Estimates, from a fitted model

For each compound: ML-estimated heat of formation [eV per atom]; ML-estimated highest zone-center phonon frequency [wavenumbers]
YAl₅: -0.31 364
SrPdBr6 (R-3): -1.14 256
Ca₂Yb₂O₅: -3.56 640
SbS: -0.27 302
Tb₂Zn: -0.30 134
In₁.₉₇Sn₀.₀₃O₃.₀₂₆: -1.90 660
La5N3: -1.25 355
MgK₈Cl₂O₄: -1.78 427